# Output of a DFT surrogate (not calculations)

ML-r²SCAN+rVV10 run on La2SnS4 (space group Pnma) finished: isotropic average of the lattice thermal conductivity tensor at 300 K without isotopic disorder (phonon Boltzmann equation, r2SCAN meta-GGA) = 0.9 W/(m·K)
ML-r²SCAN run on Li2SrCr2Se5 (space group C2/m, monoclinic), temperature: 300 finished: isotropic average of the lattice thermal conductivity tensor at 300 K without isotopic disorder (phonon Boltzmann equation, r2SCAN meta-GGA) = 3 W/(m·K)
ML-r²SCAN+U run on SrMn6OF17 (space group C2, monoclinic), at 300 K finished: lattice thermal conductivity κl in the absence of isotopic disorder = 1.8 W/(m·K)
ML-r²SCAN run on Ba3Al4O9 (space group P-1, triclinic), temperature: 300 finished: isotropic average of the lattice thermal conductivity tensor at 300 K without isotopic disorder (phonon Boltzmann equation, r2SCAN meta-GGA) = 2.7 W/(m·K)
ML-r²SCAN run on Cu2BiSiSe2S2 (space group C2, monoclinic), at 300 K finished: lattice thermal conductivity κl in the absence of isotopic disorder = 1.5 W/(m·K)
ML-r²SCAN run on Ba2TmBiO6 (space group P2_1/c, monoclinic) finished: isotropic average of the lattice thermal conductivity tensor at 300 K without isotopic disorder (phonon Boltzmann equation, r2SCAN meta-GGA) = 2.4 W/(m·K)
ML-r²SCAN run on Zn2Ga2Ag2Te3S3 (space group I-42d, tetragonal), temperature: 300 finished: isotropic average of the lattice thermal conductivity tensor at 300 K without isotopic disorder (phonon Boltzmann equation, r2SCAN meta-GGA) = 1.3 W/(m·K)
ML-r²SCAN run on K2RhAgH6 (space group P-3m1), temperature: 300 finished: isotropic average of the lattice thermal conductivity tensor at 300 K without isotopic disorder (phonon Boltzmann equation, r2SCAN meta-GGA) = 2.3 W/(m·K)
ML-r²SCAN run on Sr2SmSbO6 (space group P21/c), at 300 K finished: lattice thermal conductivity κl in the absence of isotopic disorder = 3.0 W/(m·K)
ML-r²SCAN run on TlGa7Co4Te16 (space group P3, trigonal), at 300 K finished: lattice thermal conductivity κl in the absence of isotopic disorder = 1.2 W/(m·K)
ML-r²SCAN+rVV10 run on Na3Ba2USe6 (space group C2/m), at 300 K finished: lattice thermal conductivity κl in the absence of isotopic disorder = 1.3 W/(m·K)
ML-r²SCAN run on Y3O4Cl (space group Cmcm), at 300 K finished: lattice thermal conductivity κl in the absence of isotopic disorder = 6 W/(m·K)
ML-r²SCAN+rVV10 run on Sn4TeO3 (space group Pm, monoclinic) finished: isotropic average of the lattice thermal conductivity tensor at 300 K without isotopic disorder (phonon Boltzmann equation, r2SCAN meta-GGA) = 1.9 W/(m·K)
ML-r²SCAN+U run on GaFeO3 (space group C2/c, monoclinic), at 300 K finished: lattice thermal conductivity κl in the absence of isotopic disorder = 15 W/(m·K)
ML-r²SCAN run on Sr3PbF8 (space group I4/mmm, tetragonal), at 300 K finished: lattice thermal conductivity κl in the absence of isotopic disorder = 3 W/(m·K)
ML-r²SCAN run on NaCa2PbSe3Br (space group C2, monoclinic), temperature: 300 finished: isotropic average of the lattice thermal conductivity tensor at 300 K without isotopic disorder (phonon Boltzmann equation, r2SCAN meta-GGA) = 1.3 W/(m·K)
ML-r²SCAN+U run on SrNiPd3O8 (space group R-3m, rhombohedral), at 300 K finished: lattice thermal conductivity κl in the absence of isotopic disorder = 14 W/(m·K)
ML-r²SCAN run on ScNiSb (space group F-43m, cubic) finished: isotropic average of the lattice thermal conductivity tensor at 300 K without isotopic disorder (phonon Boltzmann equation, r2SCAN meta-GGA) = 16 W/(m·K)
ML-r²SCAN run on Mn2CrTeS2 (space group Ibam, orthorhombic), at 300 K finished: lattice thermal conductivity κl in the absence of isotopic disorder = 3.0 W/(m·K)
ML-r²SCAN run on ZnGeS2 (space group P-4m2, tetragonal), at 300 K finished: lattice thermal conductivity κl in the absence of isotopic disorder = 11 W/(m·K)
ML-r²SCAN run on CaBiO2Cl (space group Cmcm, orthorhombic), at 300 K finished: lattice thermal conductivity κl in the absence of isotopic disorder = 3 W/(m·K)
ML-r²SCAN+rVV10 run on Tl4SnGeTe2 (space group R-3m, rhombohedral), at 300 K finished: lattice thermal conductivity κl in the absence of isotopic disorder = 0.6 W/(m·K)
ML-r²SCAN run on Cu2BeSiS4 (space group Pmn2_1, orthorhombic) finished: isotropic average of the lattice thermal conductivity tensor at 300 K without isotopic disorder (phonon Boltzmann equation, r2SCAN meta-GGA) = 9 W/(m·K)
ML-r²SCAN run on CuIn5Se4S4 (space group C2, monoclinic), temperature: 300 finished: isotropic average of the lattice thermal conductivity tensor at 300 K without isotopic disorder (phonon Boltzmann equation, r2SCAN meta-GGA) = 4 W/(m·K)